Machine-learning estimates, not calculations

Calculations on As substituting for La next to a Ni atom occupying a La site in A-La2O3 with ML-estimated HSE06 yield an energy released by the reaction As_La(0) + Ni_La(-1) → As_La–Ni_La(-1) of 0.51 eV.
Calculations on the nearest-neighbour configuration of an extra C atom between lattice sites and one W atom in place of a host Hf atom in polar orthorhombic HfO2 with ML-HSE06 yield an association energy for W_Hf(+2) + C_i(+4) → W_Hf–C_i(+6) of -1.08 eV.
With surrogate HSE06, we obtain for Li on C's site next to Mg on Si's site in 4H-SiC (remark: shallow levels aren't counted) a (0/-1) level measured from the valence band maximum of 1.52 eV.
Calculations on an O atom at an interstitial site beside Li at an In site in bixbyite In2O3 with estimated HSE06 yield a pair binding energy at total charge -2 of 0.65 eV.
Calculations on the Li_Si-Sr_Si pair in alpha-quartz SiO2 (space group P3221) with estimated HSE06 (remark: shallow levels aren't counted) yield a position of the 0/-1 level above the VBM of 2.38 eV.
Calculations on the Cd_Ga-Cl_i complex in wurtzite GaN with estimated HSE06 yield a Fermi-level-dependent binding energy at the valence band's top of 0.47 eV.
Calculations on La(Ga) diffusing via V(Ga) with charge -3 in Ga2O3 (space group C2/m) (β-phase) with ML-r2SCAN yield an energy barrier for diffusion (excluding formation) of 2.28 eV.
With ML-HSE06, we obtain for the Al_Zn-N_O pair in wurtzite ZnO a complex binding energy with E_F at the conduction band's bottom of 0.85 eV.
With surrogate HSE06, we obtain for the As_Mo substitutional defect adjacent to Sr substituting for Mo in 2H-MoS2 (space group P63/mmc) (remark: shallow levels aren't counted) a ε(-2/-3) above the valence band maximum of 1.42 eV.
With surrogate HSE06, we obtain for substitutional Ge on the Mg sublattice next to a Sn atom occupying a Mg site in B1 MgO (remark: shallow levels aren't counted) an energy of the +2/0 transition above the valence band top of 4.4 eV.
With estimated r2SCAN, we obtain for the +1 state of Au(i) in tetragonal ZrO2 a migration barrier of 1.08 eV.
Calculations on a nearest-neighbor pair of a Cu atom at an interstitial site and substitutional Ni on the Ge sublattice in germanium with ML-HSE06 yield a pair binding energy at total charge +1 of 0.41 eV.
Calculations on Ge in place of one Al atom paired with substitutional Te on the O sublattice in corundum (Al2O3) with ML-HSE06 (remark: shallow levels aren't counted) yield a transition level above valence band (-1/-3) of 7.59 eV.
Calculations on interstitial As atoms, q = +5 in GeO2 (space group P42/mnm) (rutile) with ML-r2SCAN yield a rate-limiting migration barrier of 1.28 eV.
Calculations on a complex of the In_Ge substitutional defect and Cu on the Ge sublattice at nearest-neighbour separation in SiGe, ordered as zinc blende (the real alloy is random) with ML-HSE06 (remark: shallow levels aren't counted) yield a depth of the -1/-2 level below the CBM of 0.69 eV.
Calculations on substitutional Ti on the Si site with the V_N defect as its nearest neighbour in sinoite (Si2N2O) with surrogate HSE06 (remark: shallow levels aren't counted) yield a ε(+1/0) above the valence band maximum of 2.5 eV.
With ML-HSE06, we obtain for interstitial Cr next to interstitial Fe in diamond cubic Si (space group Fd-3m) an energy gain upon Cr_i(+1) + Fe_i(0) → Cr_i–Fe_i(+1) of 0.45 eV.
With ML-HSE06, we obtain for Be replacing an In atom next to Sn substituting for Ga in InGaZnO4 (space group P2/m) (an ordered alloy) a binding energy of the pair in charge state 0 of 0.48 eV.
With ML-predicted HSE06, we obtain for a complex of substitutional oxygen on the sulfur sublattice and a Ni_i interstitial in zinc-blende ZnS (space group F-43m) (remark: shallow levels aren't counted) a thermodynamic charge transition level (+1/0) from the valence band of 1.39 eV.
With ML-predicted HSE06, we obtain for a C_O substitution next to Nb replacing a Sn atom in rutile SnO2 (space group P42/mnm) a binding energy (positive if they attract) (C_O(-1) + Nb_Sn(+1) + e⁻ → C_O–Nb_Sn(-1)) of 0.64 eV.
Calculations on interstitially diffusing Bi with charge +3 in zircon, ZrSiO4 with ML-estimated r2SCAN yield a migration enthalpy of 0.95 eV.
With ML-HSE06, we obtain for a complex of B on the Al site and P replacing a N atom in wurtzite AlN (remark: shallow levels aren't counted) a ε(+4/+3) referenced to the valence band edge of 0.32 eV.
Calculations on substitutional N on the Se site in the first coordination shell of the P_W substitutional defect in 2H-WSe2 (space group P63/mmc) with ML-predicted HSE06 yield a complex binding energy with E_F at the conduction band's bottom of -0.51 eV.